Output of a DFT surrogate for materials that may not exist

With ML-r2SCAN+rVV10, we obtain for zirconium scandium barium oxynitride glass (Zr0.49Sc0.32Ba0.19O0.708N0.628) (remark: a learned potential made the glass) a mean coordination of the cations of 5.69. Calculations on orthorhombic Ga5ZnHf2 in No. 55 with ML-r²SCAN yield a wavelength (dip in reflectance) of 707 nm. With ML-r²SCAN, we obtain for the (100) face of orthorhombic AgZnCl3 in No. 62 a filled surface states above valence top of 0.359 eV. Calculations on Fe0.75P0.15Nb0.07C0.03 glass with ML-r²SCAN (remark: a learned potential made the glass) yield a mean coordination of 12.2. Calculations on orthorhombic Fe7GaCa16Br8O24 in No. 38 with ML-r²SCAN yield a refractive index of 2.04. With ML-r2SCAN with spin–orbit coupling, we obtain for KMgGaF6 in Imma a r2SCAN gap with the coupling of 6.78 eV. With ML-r2SCAN+rVV10, we obtain for CaP in Pbca (at 300 K) a lattice thermal conductivity (c) of 4.7 W/(m K). With ML-r2SCAN+U, we obtain for rhombohedral Mn3NiMgO8 in No. 166 (at 300 K) a lattice thermal conductivity of 20.1 W/(m K).